strontium tetrafluoroborate [No. 164] | ML-r²SCAN+rVV10 | Young's modulus E: 32.7 GPa
CGe2La2Mn2 [No. 12] | ML-r²SCAN | Young's modulus E: 124 GPa